Surrogate-model predictions for real and hypothetical materials (not calculations):

When the (211) face of LiN6 (space group Pm-3m) is calculated with ML-PBEsol, the surface energy is 0.11 J/m2.